Estimates for ideal, clean interfaces

- hexagonal CaIn2P2(0001) on a cubic PbF2(111) substrate: ML-predicted r²SCAN+rVV10 work of separation 0.5 J/m²
- body-centered cubic W(111) on a TiAl3-type NbGa3(001) substrate: ML-predicted r²SCAN+rVV10 work of separation 4.1 J/m²
- cubic Li2Te(111) on a cubic InP(111)B substrate: ML-predicted r²SCAN+rVV10 work of separation 0.7 J/m²
- NiAs-type RhTe(10-11) on a hexagonal MoP(10-11) substrate: ML-predicted r²SCAN+rVV10 work of separation 2.6 J/m²
- body-centered cubic V(110) on an orthorhombic In4Te3(010) substrate: ML-predicted r²SCAN+rVV10 (remark: this method failed a lab check: work of separation) work of separation 2 J/m²
- Pnma SrRuO3(010) on I4/mmm Pa(110): ML-predicted r²SCAN+rVV10 work of separation 6.3 J/m²
- tetragonal NbP(001) on a cubic Na2Se(111) substrate: ML-predicted r²SCAN+rVV10 (remark: this method failed a lab check: work of separation) work of separation 0.8 J/m²
- P63mc ZnO(11-20) on R-3c NdAlO3(11-20): ML-predicted r²SCAN+rVV10 work of separation 1.4 J/m²
- P63/mmc Cr2AlC(0001) on Cmcm FeAl6(001): ML-predicted r²SCAN+rVV10 work of separation 4.6 J/m²
- 3C-Ag(110) on a tetragonal Ca4Sb2O(001) substrate: ML-predicted r²SCAN+rVV10 (remark: this method failed a lab check: work of separation) work of separation 1 J/m²
- Fm-3m Cu(110) on Pnnm CuSe2(010): ML-predicted r²SCAN+rVV10 work of separation 2.1 J/m²
- 3C-Ag(111) on a tetragonal GeO2(100) substrate: ML-predicted r²SCAN+rVV10 (remark: this method failed a lab check: work of separation) work of separation 0.7 J/m²
- cubic Ir(111) on a γ-Ni(100) substrate: ML-predicted r²SCAN+rVV10 work of separation 5.4 J/m²
- cubic Sc4C3(100) on a tetragonal K2PtCl4(001) substrate: ML-predicted r²SCAN+rVV10 work of separation 2 J/m²
- Mo(110) on NbSi2(0001) (C40 structure): ML-predicted r²SCAN+rVV10 (remark: this method has passed no lab check, and failed one on pairs that react) work of separation 4.7 J/m²
- Pnma HfSi(110) on P63mc AlN(11-20): ML-predicted r²SCAN+rVV10 (remark: this method failed a lab check: work of separation) work of separation 1.7 J/m²